# A fitted model's guesses for materials that may not exist

We ran ML-r2SCAN+rVV10 on platinum(100) grown on lanthanum gallate (110) (remark: this method failed a lab check) and found that its interface separation energy is 1.5 J m-2. When the rubidium manganese bromide Rb5MnBr8 [Cmmm] is calculated with ML-r2SCAN+U+rVV10, the predicted E_gap is 0.5 eV.